Values estimated by a neural network for possibly hypothetical materials (not first-principles results)

With ML-r²SCAN, we obtain for trigonal Ra₃SrCa₄O₈ [P312] (at 300 kelvin) an isotopically pure lattice thermal conductivity of 2.0 W m-1 K-1.